Estimated by a model fitted to DFT

{"formula": "theta-aluminum oxide", "sg": "C2/m", "case": "sulfur on the oxygen site complexed with silicon on the aluminum site", "xc": "estimated HSE", "binding energy for Fermi energy at the conduction band edge (positive if bound) [eV]": 0.75}
{"formula": "zinc(II) selenide (ZnSe)", "case": "germanium on the zinc site complexed with manganese on the zinc site", "xc": "ML-predicted HSE", "binding energy for neutral pair from neutral constituents (positive if bound) [eV]": 0.25}
{"formula": "2H-tungsten diselenide", "sg": "P6_3/mmc", "case": "titanium on the tungsten site complexed with zinc on the tungsten site", "xc": "surrogate HSE", "binding energy for Fermi energy at the conduction band edge (positive if bound) [eV]": -1.68}
{"formula": "h-boron nitride", "sg": "P6_3/mmc", "case": "magnesium on the boron site complexed with a nitrogen vacancy", "xc": "ML-estimated HSE", "remark": "shallow levels aren't counted", "donor level (+1/0) above Ev [eV]": 1.14}
{"formula": "SnO", "sg": "P4/nmm", "case": "I migration by the vacancy mechanism, tetragonal, on O's site, paired with a vacancy of O, charge +1", "xc": "ML-predicted r²SCAN", "migration barrier [eV]": 2.25}
{"formula": "germanium (Ge)", "case": "substitutional fluorine dopant complexed with a substitutional sulfur dopant", "xc": "surrogate HSE", "binding energy for (F_Ge–S_Ge)^• from F_Ge^• + S_Ge^× (positive if bound) [eV]": 2.42}
{"formula": "monoclinic hafnia", "case": "carbon on the oxygen site complexed with a chromium interstitial defect", "xc": "ML-predicted HSE", "remark": "shallow levels aren't counted", "double acceptor level (-1/-2) above Ev [eV]": 4.51}
{"formula": "gallium(III) nitride (GaN)", "case": "tantalum on the gallium site complexed with a gallium interstitial", "xc": "estimated HSE", "binding energy for (Ta_Ga–Ga_i)^× from Ta_Ga^× + Ga_i^• + e⁻ (positive if bound) [eV]": 1.55}
{"formula": "zircon-type hafnium orthosilicate", "case": "potassium on the silicon site complexed with an oxygen vacancy", "xc": "surrogate HSE", "binding energy for (K_Si–V_O)′ from K_Si′′′ + V_O^•• (positive if bound) [eV]": 5.72}
{"formula": "zinc-blende SiGe", "case": "fluorine interstitial defect complexed with a lithium interstitial defect, ordered alloy structure", "xc": "ML-predicted HSE", "binding energy for neutral pair from neutral constituents (positive if bound) [eV]": 1.69}
{"formula": "indium(III) phosphide (InP)", "case": "gallium on the phosphorus site complexed with lithium on the indium site", "xc": "estimated HSE", "binding energy for (Ga_P–Li_In)^•• from Ga_P^•• + Li_In^× (positive if bound) [eV]": 3.1}
{"formula": "monoclinic zirconium dioxide", "case": "barium on the zirconium site complexed with strontium on the zirconium site", "xc": "ML-estimated HSE", "remark": "shallow levels aren't counted", "transition level (-2/-4) above Ev [eV]": 2.21}
{"formula": "rutile germania", "case": "molybdenum–vacancy pair moving on the germanium sublattice, q=-2", "xc": "ML-HSE", "migration barrier [eV]": 3.33}
{"formula": "4H-silicon carbide", "case": "fluorine interstitial defect complexed with a potassium interstitial defect", "xc": "ML-HSE", "binding energy for Fermi energy at the valence band edge (positive if bound) [eV]": 0.12}
{"formula": "gallium(III) arsenide (GaAs)", "case": "fluorine on the arsenic site complexed with magnesium on the gallium site", "xc": "estimated HSE", "binding energy for Fermi energy at the conduction band edge (positive if bound) [eV]": 1.04}
{"formula": "C", "sg": "Fd-3m", "case": "S on C's site next to Te on C's site", "xc": "estimated HSE", "binding energy for Fermi energy at the conduction band edge (positive if bound) [eV]": 3.49}
{"formula": "cubic boron arsenide", "case": "beryllium on the boron site complexed with tungsten on the boron site", "xc": "surrogate HSE", "remark": "shallow levels aren't counted", "acceptor level (0/-1) above Ev [eV]": 1.71}
{"formula": "low quartz (silicon dioxide)", "case": "scandium on the silicon site complexed with a lithium interstitial defect", "xc": "ML-predicted HSE", "binding energy for Fermi energy at the valence band edge (positive if bound) [eV]": 0.27}
{"formula": "ZnTe", "sg": "F-43m", "case": "Al on Zn's site next to interstitial vanadium (V, which isn't a vacancy)", "xc": "ML-HSE", "remark": "shallow levels aren't counted", "triple donor level (+3/+2) above Ev [eV]": 0.05}
{"formula": "silicon (Si)", "case": "nickel interstitial defect complexed with an oxygen interstitial defect", "xc": "estimated HSE", "binding energy for Fermi energy at mid-gap (positive if bound) [eV]": 0.36}
{"formula": "cadmium telluride (CdTe)", "case": "carbon diffusing interstitially, q=0", "xc": "ML-predicted r²SCAN", "migration barrier [eV]": 0.71}
{"formula": "zinc(II) oxide (ZnO)", "case": "arsenic on the oxygen site complexed with lanthanum on the zinc site", "xc": "ML-predicted HSE", "remark": "shallow levels aren't counted", "double donor level (+2/+1) above Ev [eV]": 0.57}
{"formula": "platinum (Pt)", "case": "fluorine diffusing interstitially", "xc": "estimated r²SCAN", "migration barrier [eV]": 0.99}
{"formula": "aluminum (Al)", "case": "potassium–vacancy pair moving on the aluminum sublattice", "xc": "estimated r²SCAN", "migration barrier [eV]": 1.47}
{"formula": "β-gallium(III) oxide", "sg": "C2/m", "case": "chlorine on the oxygen site complexed with a nitrogen interstitial defect", "xc": "ML-estimated HSE", "binding energy for Fermi level at the host's own trapped hole's level (positive if bound) [eV]": -1.49}
{"formula": "InGaZnO4", "sg": "P2/m", "case": "Ba on In's site next to Ti on In's site, an ordered alloy", "xc": "ML-HSE", "remark": "shallow levels aren't counted", "double donor level (+2/+1) above Ev [eV]": 0.21}
{"formula": "β-Si3N4", "sg": "P63/m", "case": "C on N's site next to Sn on Si's site", "xc": "ML-HSE", "remark": "shallow levels aren't counted", "donor level (+1/0) above Ev [eV]": 1.29}
{"formula": "Si2N2O", "sg": "Cmc21", "case": "Ge on Si's site next to interstitial Cu", "xc": "ML-predicted HSE", "remark": "shallow levels aren't counted", "transition level (-1/-3) above Ev [eV]": 6.4}
{"formula": "gallium antimonide (GaSb)", "case": "copper interstitial defect complexed with a hydrogen interstitial defect", "xc": "ML-HSE", "remark": "shallow levels aren't counted", "transition level (+2/0) above Ev [eV]": 0.11}
{"formula": "2H-molybdenum disulphide", "case": "chlorine on the sulfur site complexed with yttrium on the molybdenum site", "xc": "ML-predicted HSE", "binding energy for (Cl_S–Y_Mo)′ from Cl_S^• + Y_Mo′′ (positive if bound) [eV]": 1.42}
{"formula": "CuAu-I ordered InGaAs2", "case": "tantalum on the indium site complexed with an oxygen interstitial defect, ordered alloy structure", "xc": "ML-predicted HSE", "remark": "shallow levels aren't counted", "double donor level (+2/+1) above Ev [eV]": 0.37}
{"formula": "cuprite copper(I) oxide", "case": "boron diffusing interstitially, q=+3", "xc": "surrogate r²SCAN", "migration barrier [eV]": 0.86}